Estimated by a model fitted to DFT

| formula | symmetry | system | functional | result |
|---|---|---|---|---|
| 2H-WS2 | #194 | defect pair of an As dopant on a S site and a Be dopant on a W site (As_S–Be_W) | ML-predicted HSE | complex binding energy (As_S⁰ + Be_W⁰ -> (As_S-Be_W)⁰, positive = bound) 1.15 eV |
| GaAs | - | defect pair of an Al dopant on a Ga site and a Ca dopant on a Ga site (Al_Ga–Ca_Ga) | ML-HSE | complex binding energy (neutral defects, positive = bound) 0.01 eV |
| GaP | - | defect pair of a Mg dopant on a Ga site and the Cl interstitial (Mg_Ga–Cl_i) | estimated HSE | complex binding energy (Fermi level at the valence band maximum, positive = bound) 0.87 eV |
| AlN | - | defect pair of a La dopant on an Al site and a La dopant on an Al site (La_Al–La_Al) | ML-HSE | complex binding energy (La_Al⁰ + La_Al¹⁺ -> (La_Al-La_Al)¹⁺, positive = bound) 0.17 eV |
| HfZrO4 | #7 | defect pair of a N dopant on an O site and an O-on-Zr antisite (N_O–O_Zr), ordered alloy | surrogate HSE | complex binding energy (N_O¹⁺ + O_Zr⁰ -> (N_O-O_Zr)¹⁺, positive = bound) 2.14 eV |
| monoclinic HfO2 | P21/c | La on Hf's site next to interstitial K | surrogate HSE | complex binding energy (neutral defects, positive = bound) 5.21 eV |
| alpha-quartz SiO2 | P3221 | Ca on Si's site next to interstitial Li | ML-estimated HSE | complex binding energy (Ca_Si²⁻ + Li_i¹⁺ -> (Ca_Si-Li_i)¹⁻, positive = bound) 2.81 eV |
| β-Ga2O3 | #12 | defect pair of a Ga interstitial and the Na interstitial (Ga_i–Na_i) | ML-estimated HSE | complex binding energy (Fermi level in the middle of the gap, positive = bound) -0.87 eV |